Task: estimate the ML-r2SCAN with HSE06 band edges result for a substitutional praseodymium impurity at the arsenic site (Pr_As) in Sr₃Al₂As₄ (space group C2/c) (remark: further charges may be stable; 4f levels left out).
Answer: acceptor level (0/−) above Ev 1.1 eV